Machine-learning estimates, not calculations

Task: estimate the estimated HSE06 hybrid DFT result for B migration by the interstitial mechanism in GeO2 [P3121] (α-quartz, charge +1).
Answer: migration barrier 1.31 eV

Task: estimate the estimated HSE06 hybrid DFT result for S hopping between interstitial positions in zinc-blende GaAs [F4̄3m] (q=-2).
Answer: migration barrier 1.09 eV

Task: estimate the ML-r2SCAN meta-GGA result for K hopping between interstitial positions in diamond-cubic Ge [Fd3̄m] (q=+1).
Answer: migration barrier 1.35 eV

Q: What does surrogate r2SCAN meta-GGA give for Pt migration by the interstitial mechanism in BAs [F-43m] (zinc-blende, charge 0)?
A: The migration barrier is 1.18 eV.